Estimates, from a fitted model

For each compound: ML-estimated elastic modulus [gigapascals]; ML-estimated coefficient of thermal expansion [×10⁻⁶ K⁻¹]; ML-estimated enthalpy of formation [eV/atom]; ML-estimated melting point [kelvin]; ML-estimated highest Γ-point phonon frequency [cm⁻¹]
Gd0.11La0.89CrGe3: 128 14.4 -0.53 1351 290
Ti0.94In0.06: 122 9.6 -0.06 1660 270
Sm3NbO7: 184 9.5 -3.59 2320 820
Mo0.7V0.3C0.964: 496 6.2 -0.28 2593 720
V2Ge0.52As0.48C: 274 9.5 -0.55 2108 660
SnNiMn: 113 12.7 -0.22 1260 240
Pt5Co: 226 11.1 -0.04 1705 200
Si6N5 (#12): 257 4.0 -1.04 1964 940
Nb2Lu: 78 7.7 -0.03 1847 220
Lu0.5Sm0.5 (#194): 58 11.0 -0.07 1458 120
V8Ti2C9As: 375 8.5 -0.62 2460 760
ZnCdGeSe4: 54 9.4 -0.60 1157 280
Fe2Si4Mo (#71): 323 9.4 -0.38 1741 480
Co3GaN: 239 11.3 -0.25 1370 560
Ti0.56Zr0.44B2: 550 6.4 -1.08 3375 850
Zr0.93Y0.07O1.926 (#225): 235 9.3 -3.81 2566 720